monoclinic Ca$_{3}$HfZr$_{2}$N$_{6}$ (C2/m), Pr$_{\mathrm{Ca}}$ defect | ML-r2SCAN with HSE06 band edges (remark: further charges may be stable; 4f levels left out) | (+1/0) defect level above the top of the valence band: 1.34 eV
amorphous Pr2O3 on 4H-SiC | ML-r2SCAN with hybrid band edges (remark: a learned potential made the glass; this method failed a lab check; 4f levels left out) | conduction-band offset ΔE$_{c}$ (Pr$_{2}$O$_{3}$ minus 4H-SiC): -0.29 eV
monoclinic BaRaBrClO (C2) | ML-r2SCAN+rVV10 | electron effective mass m*: 0.44 m₀
AlAs/In$_{0.625}$Al$_{0.125}$Ga$_{0.25}$As$_{0.375}$P$_{0.625}$ heterojunction, pseudomorphic on GaAs(001) | ML-HSE06 + spin-orbit coupling (remark: this method failed a lab check) | E$_{v}$(AlAs) - E$_{v}$(In$_{0.625}$Al$_{0.125}$Ga$_{0.25}$As$_{0.375}$P$_{0.625}$): -0.33 eV
monoclinic CuTaWO$_{7}$ (C2/c) | ML-HSE06 hybrid DFT | predicted bandgap energy: 2.07 eV
TaPO$_{5}$(100) [Pnma] covered by WB$_{2}$(0001) [P6$_{3}$/mmc], fit 2 | ML-r2SCAN+rVV10 with HSE06 band edges (remark: this method failed a lab check) | Schottky barrier height for electrons: 0.85 eV
In$_{0.5}$Ga$_{0.5}$As$_{0.9375}$P$_{0.0625}$/In$_{x}$Al$_{1-x}$As (x = 0.1875) heterojunction, pseudomorphic on GaAs(001) | ML-HSE06 + spin-orbit coupling (remark: this method failed a lab check) | E$_{v}$(In$_{0.5}$Ga$_{0.5}$As$_{0.9375}$P$_{0.0625}$) - E$_{v}$(In$_{0.1875}$Al$_{0.8125}$As): 0.52 eV
tetragonal Mn$_{3}$Co$_{4}$Sb (I4/mmm), neutral V$_{\mathrm{Mn}}$ defect, in the manganese-rich limit | ML-r2SCAN meta-GGA | ΔE$_{f}$: 2.05 eV
tetragonal GdHf$_{4}$B$_{3}$O$_{14}$ (P4/m) | ML-r2SCAN meta-GGA | predicted bandgap energy: 4.18 eV
InAs$_{1-x}$P$_{x}$ (x = 0.875)/Zn$_{0.125}$Mg$_{0.875}$S$_{0.75}$Te$_{0.25}$ heterojunction, pseudomorphic on InAs$_{0.3125}$P$_{0.6875}$(001) | ML-HSE06 + spin-orbit coupling (remark: this method failed a lab check) | E$_{v}$(InAs$_{0.125}$P$_{0.875}$) - E$_{v}$(Zn$_{0.125}$Mg$_{0.875}$S$_{0.75}$Te$_{0.25}$): 0.70 eV
tetragonal Mo$_{2}$HfInFe (P4/mmm) | ML-r2SCAN meta-GGA | compression modulus: 163 GPa
hexagonal Li$_{7}$CuBi$_{8}$P$_{16}$S$_{48}$ (P6$_{3}$mc) | ML-r2SCAN meta-GGA (remark: without LO-TO splitting) | ω$_{max}$(Γ): 617 cm-1
rhombohedral TlCu$_{3}$O$_{2}$ (R$\bar{3}$m) | ML-r2SCAN+U | electron effective mass m*: 0.87 m₀
Zn3N2 (R3), (0001) surface | ML-r2SCAN meta-GGA | ionisation energy: 4.40 eV
Ni2HgPbS4 (Pmn21), temperature: 300 | ML-r2SCAN meta-GGA | lattice contribution to the thermal conductivity at room temperature (directional average, single isotope per element, r2SCAN + BTE): 0.87 W m⁻¹ K⁻¹
K(110) on Ca-ended CaZrO3(010) (orthorhombic perovskite structure) | ML-r2SCAN+rVV10 with HSE06 band edges | Schottky barrier height for electrons: 1.27 eV
monoclinic Si$_{4}$SnPtSe$_{7}$ (C2/m) | ML-r2SCAN+rVV10 | electron effective mass m*: 0.52 m₀
Tb3Cu4Sn4 (Immm) | ML-r2SCAN meta-GGA | compression modulus: 91 GPa
orthorhombic Fe$_{5}$S$_{2}$O$_{3}$ (Ima2) | ML-r2SCAN meta-GGA | ε$_{s}$: 15.1
a-In$_{4}$Se$_{96}$ (at.%) | ML-r2SCAN+rVV10 (remark: a learned potential made the glass) | formation energy E$_{f}$: 0.04 eV atom⁻¹
Sr16Ti15IrO48 (P-1) | ML-HSE06 hybrid DFT | predicted bandgap energy: 1.57 eV
SiMgPd (P-62m), (20-21) surface | ML-r2SCAN meta-GGA | E$_{surf}$: 1.07 J m-2
TaW2N5 (I4mm) | ML-r2SCAN meta-GGA | ΔE$_{f}$: -0.54 eV atom⁻¹
ZrO$_{2}$ covered by FeTi, interfacial oxygen 4.5 nm⁻² | ML-r2SCAN meta-GGA (remark: a learned potential made the glass) | work per unit area to separate the interface without relaxation: 4.08 J m-2
orthorhombic Ac$_{3}$Cu$_{4}$Ga$_{4}$ (1 1 1) surface (Immm) | ML-r2SCAN meta-GGA | work function φ: 3.26 eV
orthorhombic BaLu$_{7}$Co$_{4}$Ge$_{6}$O$_{28}$ (Pmn2$_{1}$) | ML-HSE06 hybrid DFT | predicted bandgap energy: 3.72 eV
Ba2BiCoO5 (P21/c), Co and Ba on each other's sites, charge: 0 | ML-r2SCAN+U | formation energy of a close antisite pair: 2.82 eV
orthorhombic Ba$_{3}$O (Cmme) | ML-r2SCAN meta-GGA (remark: without LO-TO splitting) | ω$_{max}$(Γ): 314 cm-1
PbCe2Se4 (#122), (102)-oriented surface | an ML model of the study of adsorption in HSE06+D4 (starting from r2SCAN+rVV10's structures) | energy of adsorption of oxygen from D4-corrected HSE06: -0.24 eV
R-3m Cs2O(0001) on Fm-3m KCl(100), fit 2 | ML-r2SCAN+rVV10 with HSE06 band edges | E$_{v}$(Cs$_{2}$O) - E$_{v}$(KCl): 5.01 eV
Y3Au on amorphous HfO2 | ML-r2SCAN meta-GGA (remark: a learned potential made the glass) | work per unit area to separate the interface without relaxation: 3.66 J m-2
trigonal TeYSe$_{2}$ (P3m1) | ML-r2SCAN+rVV10 (remark: without LO-TO splitting) | ω$_{max}$(Γ): 207 cm-1